Surrogate-model predictions (not first-principles results):

Nb2GaB2 (P4/mbm), (201)-oriented surface by ML-RPBE -> RPBE ΔE_ads(*O) -1.28 eV
Mg4Be3Zn3Te10 (P-1) by ML-r2SCAN+rVV10 -> formation energy -0.66 eV/atom
Ca2Y2Ga5Ni8 (P4/mbm) by ML-r2SCAN -> compression modulus 103 GPa
CaSc3Pd4 (R-3m) by ML-r2SCAN -> shear modulus G 34.5 GPa
amorphous Hf0.81Zr0.16Al0.03O1.444N0.361 by ML-r2SCAN+rVV10 (remark: a learned potential made the glass) -> formation energy -3.28 eV/atom
V4InB4 (Pmmn) by ML-PBEsol -> formation energy -0.69 eV/atom
amorphous Zr59Ta31Lu10 oxide by ML-r2SCAN with HSE06's shift (remark: a learned potential made the glass; this method failed a lab check) -> predicted optical band gap (Tauc) 4.89 eV
C12H12O4 (C2/m) by ML-r2SCAN+rVV10 -> predicted band gap 3.15 eV
Sr6BiN5 (P63/mcm) by ML-r2SCAN -> hole effective mass mh* 2.22 m_e
orthorhombic Ag2GeS3(010)/tetragonal CuInSe2(101) interface by ML-r2SCAN+rVV10 with HSE06 band edges -> Ev(Ag2GeS3) - Ev(CuInSe2) -0.31 eV
Zr0.8Ga0.2O1.9 on top of Si3Ge by ML-r2SCAN with hybrid band edges (remark: a learned potential made the glass; this method failed a lab check) -> ΔEc (Zr0.8Ga0.2O1.9 minus Si3Ge) 1.35 eV
amorphous Y82Ti8Te6B4 oxynitride with 48% N by ML-r2SCAN+rVV10 (remark: a learned potential made the glass) -> Young's modulus 104 GPa